Machine-learning estimates, not calculations

With estimated r2SCAN+rVV10, we obtain for Fm-3m PrH2(111) on P21/c HfO2(10-1) (remark: this method failed a lab check: work of separation) a separation work of 1.4 J/m^2.

With estimated r2SCAN+rVV10, we obtain for P63/mcm Ti5Si3(0001)/Pnma TiSi(001) a separation work of 3.56 J/m^2.